# Predictions of a model fitted to DFT for real and hypothetical materials (not first-principles results)

* Mg₂Si₂AsP₃ in C2, Li replacing Mg (Li(Mg)): ML-r2SCAN with HSE06 band edges (remark: further charges may be stable) (0/−) charge transition level above the VBM 0.23 eV
* Al₄B₆O₁₅ in R3, N replacing O (N(O)): ML-r2SCAN with HSE06 band edges (remark: further charges may be stable) (0/−) charge transition level above the VBM 3.35 eV
* Mg₂P₂Se₆ in R3̄, As replacing Se (As(Se)): ML-DD-RSH-CAM (remark: further charges may be stable) (0/−) charge transition level above the VBM 1.53 eV
* BiAs₂PO₉ in P2₁/c, missing P atom (v(P)): ML-HSE (remark: further charges may be stable) (0/−) charge transition level above the VBM 2.21 eV
* Gd₆SeO₁₂ in R3̄, Sn replacing Gd (Sn(Gd)): ML-HSE (remark: further charges may be stable) (0/−) charge transition level above the VBM 2.74 eV
* BiSCl in P4/nmm, S on Cl's site: ML-DD-RSH-CAM (remark: further charges may be stable) (0/−) charge transition level above the VBM 0.72 eV
* Ba₃Sc₄O₉ (barium scandium oxide) in R3̄m, Rb replacing Ba (Rb(Ba)): ML-r2SCAN with HSE06 band edges (remark: further charges may be stable) (0/−) charge transition level above the VBM 0.61 eV
* MgCs₂SiS₄ in Fddd, Sr replacing Cs (Sr(Cs)): ML-r2SCAN+rVV10 with HSE06 band edges (remark: further charges may be stable) (0/−) charge transition level above the VBM 4.18 eV
* MgHgSe₂ (magnesium mercury selenide) in P3m1, Li replacing Mg (Li(Mg)): ML-DD-RSH-CAM (remark: further charges may be stable) (0/−) charge transition level above the VBM 0.15 eV
* ZrS3 in P21/m, Bi on S's site: ML-r2SCAN+rVV10 with HSE06 band edges (remark: further charges may be stable) (0/−) charge transition level above the VBM 1.40 eV
* AlGa2Mo12S24 in Cm, Mo on S's site: ML-HSE (remark: further charges may be stable) (0/−) charge transition level above the VBM 0.90 eV
* BaNa₂SiS₄ in I4̄2m, Na-on-S antisite (Na(S)): ML-r2SCAN+rVV10 with HSE06 band edges (remark: further charges may be stable) (0/−) charge transition level above the VBM 3.16 eV
* GeC in R3m, Sb on Ge's site: ML-r2SCAN with HSE06 band edges (remark: further charges may be stable) (0/−) charge transition level above the VBM 2.65 eV
* MgHgSn2As4 in I-4, Li on Hg's site: ML-r2SCAN+rVV10 with HSE06 band edges (remark: further charges may be stable) (0/−) charge transition level above the VBM 0.01 eV
* Tb3CuSnSe7 in P63, Cu vacancy: ML-DD-RSH-CAM (remark: further charges may be stable; 4f levels left out) (0/−) charge transition level above the VBM 0.27 eV
* AlF₃ (aluminum fluoride) in R3̄c, Ni replacing Al (Ni(Al)): ML-r2SCAN with HSE06 band edges (remark: further charges may be stable) (0/−) charge transition level above the VBM 4.15 eV
* BN in F-43m, N on B's site: ML-HSE (remark: further charges may be stable) (0/−) charge transition level above the VBM 4.82 eV
* IrSb3 in Im-3, interstitial H: ML-r2SCAN with HSE06 band edges (remark: further charges may be stable) (0/−) charge transition level above the VBM 0.28 eV
* CdSnF6 in R-3, Se on F's site: ML-HSE (remark: further charges may be stable) (0/−) charge transition level above the VBM 4.90 eV
* ZnMgSeS in R3m, Co replacing Mg (Co(Mg)): ML-r2SCAN with HSE06 band edges (remark: further charges may be stable) (0/−) charge transition level above the VBM 2.72 eV
* BaPd₂Se₂ (barium palladium selenide) in I4₁/amd, Ba-on-Pd antisite (Ba(Pd)): ML-HSE (remark: further charges may be stable) (0/−) charge transition level above the VBM 1.47 eV
* PdBaTeO₆ in P312, C replacing O (C(O)): ML-HSE (remark: further charges may be stable) (0/−) charge transition level above the VBM 2.69 eV
* HfSnO₄ (hafnium tin oxide) in I4₁/a, Sn-on-Hf antisite (Sn(Hf)): ML-r2SCAN with HSE06 band edges (remark: further charges may be stable) (0/−) charge transition level above the VBM 4.24 eV
* Bi₄Si₃O₁₂ (bismuth orthosilicate) in I4̄3d, missing Si atom (v(Si)): ML-HSE (remark: further charges may be stable) (0/−) charge transition level above the VBM 1.59 eV